Estimates from a network trained on simulations for known or invented materials.

MoLa2S6 [I41/acd, tetragonal], Mo_La; ML-DFT-HSE06 (remark: further charges may be stable); ε(+1/0) − E_v: 0.69 eV